Estimates, from a fitted model

For each compound: ML-estimated band gap E_g [eV]; ML-estimated formation energy [eV per atom]
Sb2Ga4O9: 3.30 -1.94
Zr0.2Nb0.8S3: 1.16 -1.02
Ba3Ge2Au2Se8: 1.79 -1.12
Na0.5Ag0.5GaSe2: 2.02 -0.75
ZrNbN3: 1.55 -1.39
EuAgS2: 1.67 -1.39
Ag0.02Li0.98InCr4O8: 2.66 -2.31
Cs4YbPt2Br15: 1.63 -1.34
Gd6WO12: 3.85 -3.53
Sb8Br2O11: 2.86 -1.37
NaPH2SO7: 7.42 -1.85
Li3BaMnN3: 1.05 -0.70
ZnCr6Cd3P2O18: 2.63 -2.22
PrBrCN2: 3.73 -1.22
Zn0.98In0.02S (#216): 3.59 -1.04
Ge0.86Cd0.14I2: 2.36 -0.33